None of the values below was calculated or measured; each is a machine-learned estimate of what the named method would yield. Some random noise has been added.

System: a film of Fe (110) on Ni<sub>2</sub>B (101) with 4.7e14 atoms/cm² of F at the interface (remark: not checked against measurements); functional: ML-estimated r²SCAN; work of separation (relaxed separated slabs minus the joined interface, per unit area, with the impurity on its preferred side): about 2.5 J/m².
Here the relaxed interfacial work of separation for a layer of NiAl (110) on a substrate of LaAlO<sub>3</sub> (10-10) with C at 9.3 atoms per nm² sandwiched between them (remark: this method failed a lab check: a work of adhesion's change between two substrates) is given by ML-estimated r²SCAN+rVV10 as 0.79 J/m².
For a system consisting of the Ni (111)/Ta-terminated tungsten carbide-structured TaN (0001) interface after the addition of 0.15 ML of Al (remark: this method has passed no lab check, and failed one on pairs that react), the ML-estimated r²SCAN+rVV10 relaxed work of separation is about 5.4 J/m².
For the NiAl (110)/NiSi (111) interface with 4.4 Zr atoms per square nanometre (remark: not checked against measurements), ML-estimated r²SCAN gives the relaxed film-substrate work of separation as 2.1 J/m².
In the case of an overlayer of Cu (111) on WSi<sub>2</sub> (001) with 7.3e14 F atoms per square centimetre at the buried interface (remark: not checked against measurements), the relaxed separation energy per unit area from ML-estimated r²SCAN is 0.06 J/m².
ML-estimated r²SCAN relaxed adhesion energy (work per area to split the interface, minimized over which surface keeps the impurity) for Au (111) on NaF (001) with 2.9 O atoms per square nanometre where the two meet (remark: not checked against measurements): 0.2 J/m².
